Read every value below as a machine-learned estimate of what the stated method would give, not as a calculation or measurement. Some random noise has been added.

The short answer is that the surrogate HSE06 binding energy (cost of moving the two defects far apart, all species neutral) for one H atom in an interstitial position immediately neighbouring Au on the Ge sublattice in Ge is 1.28 eV.
Turning to Fe(110) deposited over 13.4 atoms of Zr per square nanometre on CuAl2-type Ni2B(101) (remark: not checked against measurements), the surrogate r2SCAN relaxed separation work amounts to 4.1 J/m2.
Modelling the Ag interstitial at the ScZn (relaxed from COD 1527719)/Si(001) interface (remark: an idealized interface) with surrogate r2SCAN, one finds that the energy of segregation (dopant at the optimal interface site minus dopant in the semiconductor) is -2.7 eV.
Next is an interstitial F atom at the Y3Ge5/Si(111) interface (remark: an idealized interface), where surrogate r2SCAN puts the segregation energy (dopant energy at the best interface site minus that inside the semiconductor) at -3.2 eV.
For one vanadium atom in an interstitial position directly beside one Bi atom in place of a host Ti atom in tetragonal SrTiO3, we find the surrogate HSE06 defect-pair binding energy (all species neutral, positive for attraction) to be 1.5 eV.
Checked the surrogate HSE06 defect binding energy (pair and separate parts all uncharged, positive means bound) for Bi on the S sublattice next to Cr at an interstitial site in ZnS and got about 3.00 eV.
Q: What is the surrogate r2SCAN segregation energy (final minus initial energy as the dopant leaves the semiconductor interior for the best interface site) for one S atom in an interstitial position located at the Si(001)/Pd boundary (remark: an idealized interface)? A: -2.3 eV.
The entry for interstitial Pt trapped by the vacancy-centred S4V cluster in germanium records the surrogate HSE06 trapping energy (energy released when the neutral cluster binds one more neutral interstitial) as about 1.77 eV.
Within surrogate r2SCAN, the segregation energy (negative when the best interface site is more stable than a site inside the semiconductor) for the Sc interstitial at the plane of contact between Pt (fcc) and SiGe(001) (remark: an idealized interface) comes to about -3.6 eV.
This section concerns the 1NN complex of Ba occupying one Si site with Ti substituting for Si in silicon, whose neutral-pair binding energy (positive when the pair is more stable than its separate neutral parts) in surrogate HSE06 is about 2.8 eV.
We report the surrogate r2SCAN segregation energy (dopant energy at the best interface site minus that inside the semiconductor) for interstitial Na at the plane of contact between NiGe and Si(111) (remark: an idealized interface) as -0.87 eV.
Checked the surrogate r2SCAN interfacial work of separation for Co(0001) deposited over H at 9.8 atoms per nm² on MoSi2(001) (molybdenum disilicide structure) (remark: not checked against measurements) and got about 3.0 J/m2.
In surrogate r2SCAN, the best-site segregation energy associated with Mg on a host lattice site at the boundary between Si(111) and a film of CoSi (FeSi type) (remark: an idealized interface) is -2.9 eV.
For the Ru-on-Ga substitution with the Se-on-P substitution as its nearest neighbour in GaP, we find the surrogate HSE06 pairing energy (isolated neutral defects minus neutral pair, positive if bound) to be 0.4 eV.
Surrogate HSE06 binding energy for the H_Ge substitutional defect paired with a substitutional Mo atom at nearest-neighbour distance in Ge (remark: all defects neutral): 1.9 eV.
Using surrogate HSE06, we find that the defect-defect binding energy for the F interstitial adjacent to Na substituting for La in hexagonal La2O3 (remark: all defects neutral) is 0.87 eV.
